Estimates, from a fitted model

For each compound: ML-estimated shear modulus [GPa]; ML-estimated temperature of fusion [kelvins]; ML-estimated atomic volume Ω [Å³]
MgTi2H2O6 53, 1195, 10.3
GeTe6 14.2, 671, 32
FeGeTeS 22.4, 997, 21
Hf0.95Zr0.05O2 106, 2831, 11.4
Ta2RhC 110, 2414, 13.6
Ba0.92Ni4Sb9.1Sn2.9 42.7, 1107, 23
Li3Ba2PN4 43.2, 1350, 14.2
Zr2TiVMo2 44.7, 1788, 18.0
cubic Ge0.65Sn0.35 [#227] 36.9, 819, 27
Ca0.01Sr0.0784Mg0.01Pb0.9016GeO3 37.1, 1177, 14.6
Nb3.76Ge0.24 42.6, 2270, 17.8
TaGa2 75, 1503, 17.0
Pt6Be 80, 1783, 14.1
NaZn2As2HO8 21.2, 1040, 13.2
Sn2Ge 27.8, 658, 30
Sb7W3 62, 1544, 22
C2O3 7.4, 343, 12.3
Cs3Zn2F7 15.6, 906, 18.7
tetragonal CdIn2 [#92] 10.3, 443, 24
Ti2.6P0.4Al1.1C1.8 124, 2341, 12.6
ErCr2B2 101, 1986, 12.1
AlMo2C 112, 2185, 13.0
cubic GdVMo [#229] 37.1, 1540, 19.7
BaFe2As1.8P0.2 41.8, 1565, 20